Estimates, from a fitted model

Columns: ML-estimated band-gap energy [electron-volts]; ML-estimated Young's modulus [GPa]
cubic Mg2Si0.05Ge0.95 (Fm-3m, no. 225) = 0.70, 103
CeAlAs2 = 0.96, 92
Ga0.88Sb1.12Se0.15 = 0.60, 72
FeCu(PSe3)2 = 1.27, 39.4
Tl0.9Ag0.1GaS2 = 2.54, 37.4
Ba(ScS2)2 = 2.37, 94
Ni1.6Cu0.4Te3O8 (C2/c) = 3.03, 76
Cu2CdPd3Sb6S15 = 1.06, 46.6
NaSb(PO3)2 = 3.97, 49.2
BeCN2 = 4.99, 146
Mg3Bi4S9 = 1.29, 62
Bi4Zn7Se13 = 1.23, 51
Nb11(CoO15)2 = 2.38, 191
TbZnS2.25O0.75 = 2.42, 96
Pb0.06Eu0.94O = 1.15, 131
NaSn1.05Ni0.95S4 = 1.20, 47.0
Cu2GeSe0.24S2.76 = 1.56, 80
Br3KMg = 6.22, 27.7
Cs0.4Rb0.6LaS2 = 3.74, 56
Cs1.48Mg0.7Ti7.3O16 = 3.18, 170
Ta0.5Nb0.5NS = 1.19, 155
Na3Zn0.9Mn0.1B5O10 = 3.06, 65
CrCu4Se4 = 0.68, 70
KAlS2 = 4.48, 30.7